Machine-learning estimates for known or invented materials.

According to ML-r²SCAN, MgPt₆Hf in P4/mmm, No. 123 has a bulk modulus B of 227 GPa. At the ML-r²SCAN level, Co₅Ga₄Sc in P4/mmm, No. 123 shows a minimum Drude plasma frequency over polarization directions of 2.19 eV.